These notes report only estimates from a machine-learned model of what the named methods would give, not calculations or measurements. Some random noise has been added.

Q: What is the ML-predicted r2SCAN best-site segregation energy (interface minus semiconductor interior) for N substituting for Si at the interface between Ta₂Ni and Si(001) (remark: an idealized interface)? A: -2.94 eV.
The association energy (positive = bound) for neutral pair from neutral constituents that ML-predicted HSE06 assigns to lanthanum on the germanium site neighboring the niobium interstitial in tetragonal GeO₂ is 4.4 eV.
The short answer is that the ML-predicted HSE06 neutral complex binding energy for a single Mo vacancy paired with the Ni adatom at nearest-neighbour distance in monolayer MoS₂ is 4.41 eV.
The ML-predicted r2SCAN prediction for the relaxed work of adhesion of Cd(0001) deposited over Al impurities at 3.3e14 cm⁻² on B-terminated Mo₂B(001) (CuAl2 type) (remark: not checked against measurements) is 1.5 J/m^2.
What does ML-predicted r2SCAN+rVV10 give for the separation energy per unit area (after relaxation, impurity kept on the side that minimizes the energy) of Au(001) on Y₂SiO₅(-111) (X2 oxyorthosilicate type) with 1.1e15 atoms/cm² of H trapped beneath the film (remark: this method failed a lab check: a work of adhesion's change between two substrates)? 0.9 J/m^2.
This section concerns a single Sc interstitial where LaSi meets Ge(110) (remark: an idealized interface), whose energy of segregation (dopant at the optimal interface site minus dopant in the semiconductor) in ML-predicted r2SCAN is -2.5 eV.
According to ML-predicted HSE06, the E_bind (neutral pair from neutral constituents, positive means attraction) for the Zr_Ga–Cd_Ga complex in gallium phosphide equals 2.2 eV.
Next is Na on Si's site next to interstitial F in diamond cubic Si (Fd-3m), where ML-predicted HSE06 puts the binding energy (positive if they attract) (between neutral defects) at 2.35 eV.
The value we adopt for the ML-predicted r2SCAN dopant segregation energy (positive if the dopant prefers the semiconductor interior to every interface site) of the Ta interstitial where a-Mg₀.₈Al₀.₂O₁.₁ meets Si(001) (remark: an idealized interface; a learned potential made the glass) is 0.2 eV.
In ML-predicted r2SCAN, the dopant segregation energy (best interface site relative to the semiconductor interior, negative if the interface is preferred) associated with Mo₃Si (A15) on Ge(110) with an interstitial Ti atom at the interface (remark: an idealized interface) is -2.6 eV.
Next is F_i-Zr_Si in sinoite (Si2N2O), where ML-predicted HSE06 puts the binding energy (positive if they attract) (between neutral defects) at 1.8 eV.
ML-predicted r2SCAN puts the work of separation for TiAl(101) bonded to La₂SiO₅(-101) (X1 oxyorthosilicate type) with 3.5 atoms/nm² of N in between (remark: not checked against measurements) at 1.0 J/m^2.
